| Formula | Symmetry | Theory | Remark | Result |
|---|---|---|---|---|
| Y2Co9Zn | P4/mmm | ML-DFT (r2SCAN) | - | reflectivity for light of wavelength 633 nm 61.6 % |
| intermetallic Fe6CoZn | P4/mmm | ML-DFT (r2SCAN) | - | magnitude of the spin polarisation P at the Fermi energy 40.2 % |
| lanthanum gadolinium gallium oxide LaGd3Ga12O24 | P-1 | ML-r²SCAN+U | - | F_vib(298 K) 41 meV/atom |
| SnCuIn3Ca7Sb4As3 | Cmcm | ML-r²SCAN+rVV10 | - | ε2 at 1.5 eV excluding the intraband (Drude) term 11.8 |
| copper gallium selenide CuGa2Se4 | P-3m1 | ML-DFT (r2SCAN) | - | magnetic polarization J 0.015 T |
| cubic ZrO2(111) with a tetragonal Cu2ZnSiTe4(110) overlayer | - | ML-r²SCAN+rVV10 with HSE06 band edges | - | conduction band offset Ec(Cu2ZnSiTe4) − Ec(ZrO2) -0.66 eV |
| cubic LaSn3(110)/cubic BAs(100) interface | - | ML-r²SCAN+rVV10 with HSE06 band edges | this method failed a lab check | Schottky barrier height for holes 0.28 eV |
| NiPtGa | P42/mmc | ML-DFT (r2SCAN) | - | universal anisotropy index (5G_V/GR + KV/KR − 6) 1.00 |